- amorphous Si93La7 oxide: ML-hybrid DFT (HSE06) (remark: a learned potential made the glass) estimated gap with tail states 6.15 eV
- amorphous 61.2HfO2–17.6Al2O3–21.2ZrO2 (mol%): ML-r2SCAN+rVV10 (remark: a learned potential made the glass) density ρ 7.25 g/cc
- HgCaSi2P4 (I-4): ML-r2SCAN+rVV10 bulk elastic modulus 69 GPa
- Li2Ga2SiS6 (Fdd2), at 300 K: ML-DFT (r2SCAN) lattice contribution to thermal conductivity in the isotopically pure limit 1.41 W m-1 K-1